{"formula": "(221)-oriented GaZn surface", "sg": "Pm3̄m", "xc": "ML-DFT (r2SCAN)", "surface energy per unit area [J m⁻²]": 0.5}
{"formula": "(1̄12)-oriented calcium pyrosulfate surface", "sg": "P1̄", "xc": "ML-DFT (r2SCAN)", "surface energy per unit area [J m⁻²]": 0.2}